# Surrogate-model predictions for materials that may not exist (not simulated directly)

According to ML-DFT (r2SCAN), amorphous niobium-cobalt-silicon-boron (47 at.% Nb, 28 at.% Co, 9 at.% Si and 16 at.% B) (remark: a learned potential made the glass) has a formation energy per atom (E_form) of -0.18 eV atom⁻¹.
At the ML-r2SCAN+rVV10 level, amorphous gallium-tellurium-selenium-sulfur (21 at.% Ga, 12 at.% Te, 37 at.% Se and 30 at.% S) (remark: a learned potential made the glass) shows a formation energy per atom (E_form) of -0.30 eV atom⁻¹.